Estimates for ideal, clean interfaces

LaSb(100)/InGaAs2(100) [zincblende (110)] junction by surrogate r2SCAN+rVV10 (remark: this method failed a lab check: work of separation) → work of separation 0.71 J/m²
Ag(111)/BaAgSb(0001) junction by surrogate r2SCAN+rVV10 (remark: this method failed a lab check: work of separation) → work of separation 0.68 J/m²
Bi12GeO20(100)/FeSi(100) junction by surrogate r2SCAN+rVV10 → work of separation 1.71 J/m²
PdGa(100)/Li2CeP2(0001) junction by surrogate r2SCAN+rVV10 (remark: this method failed a lab check: work of separation) → work of separation 1.16 J/m²
Os(0001)/Sc2Te3(001) junction by surrogate r2SCAN+rVV10 (remark: this method failed a lab check: work of separation) → work of separation 1.69 J/m²
VN(100)/ScTaO4(110) junction by surrogate r2SCAN+rVV10 (remark: this method failed a lab check: work of separation) → work of separation 1.31 J/m²
HfTe5(021)/Mo(110) junction by surrogate r2SCAN+rVV10 → work of separation 2.36 J/m²
Im-3m V(100) on P4/mbm Mo3B2(201) by surrogate r2SCAN+rVV10 → work of separation 4.66 J/m²
BaNb7O9(001)/NbAs(103) junction by surrogate r2SCAN+rVV10 → work of separation 1.09 J/m²
FeNi3(100)/Ag2ZnSnS4(001) junction by surrogate r2SCAN+rVV10 (remark: this method failed a lab check: work of separation) → work of separation 2.79 J/m²
P63/mmc Tm(10-11) on P-3m1 HfSe2(0001) by surrogate r2SCAN+rVV10 (remark: this method failed a lab check: work of separation) → work of separation 2.07 J/m²
Ir2P(110)/body-centered cubic W(110) junction by surrogate r2SCAN+rVV10 → work of separation 5.27 J/m²